# A fitted model's guesses for possibly hypothetical materials

In₂Ga₇Fe₇Pt intermetallic in #166
functional: ML-r²SCAN
total magnetic moment per atom: 0.075 μ_B/atom